Throughout this document, values are a machine-learned model's estimates of what the named functional would produce, not calculations or measurements. Some random noise has been added.

The short answer is that the estimated r2SCAN+rVV10 relaxed work of separation (cost per unit area of detaching the film, with the impurity on the more favourable face) for Pb(111) on Hf-terminated HfB2(0001) (aluminium diboride structure) with magnesium impurities at 9.2e14 cm⁻² where the two meet (remark: this method has passed no lab check, and failed one on pairs that react) is 1.68 J/m².
Method: estimated r2SCAN+rVV10; property: relaxed adhesion energy (work per area to split the interface, minimized over which surface keeps the impurity); structure: NiGe(011) (MnP structure) coated with Fe(110), with 8.4 phosphorus atoms per square nanometre at the boundary (remark: this method has passed no lab check, and failed one on pairs that react); value: 2.3 J/m².
Next is Ag(111) on ZrO2(001) (tetragonal zirconia structure) with sulfur impurities at 1.4e15 cm⁻² where the two meet (remark: not checked against measurements), where estimated r²SCAN puts the interfacial work of separation at 0.0 J/m².
Question: For an overlayer of TiN(001) on TaN(10-10) (tungsten carbide structure) with oxygen at a dose of 7.1e14 cm^-2 at the buried interface (remark: not checked against measurements), what is the relaxed work of separation in estimated r²SCAN? Answer: 0.7 J/m².
Note on N-terminated TaN(0001) (tungsten carbide structure) covered first with aluminum at 0.88 monolayer coverage and then with CuZn(110) (remark: not checked against measurements): relaxed adhesion energy (work per area to split the interface, minimized over which surface keeps the impurity) with estimated r²SCAN is about 2.5 J/m².
With estimated r²SCAN, the interfacial work of separation (both surfaces relaxed, impurity retained by the one that binds it more strongly) for a film of Ni(001) on LiF(110) (rock salt structure) with oxygen at 1/3 monolayer coverage at the interface (remark: not checked against measurements) is 0.39 J/m².
Density functional theory with estimated r2SCAN+rVV10 puts the relaxed adhesion energy (work per area to split the interface, minimized over which surface keeps the impurity) for Ag(111) on TaN(001) (rock salt structure) with an amount of carbon equivalent to 0.88 ML between them (remark: this method has passed no lab check, and failed one on pairs that react) at about 1.8 J/m².
The estimated r2SCAN+rVV10 number for the relaxed separation work of a layer of Al(001) on a substrate of TiSi2(001) (C49 structure) with oxygen impurities at 6.3e14 cm⁻² sandwiched between them (remark: this method has passed no lab check, and failed one on pairs that react) is 1.17 J/m².
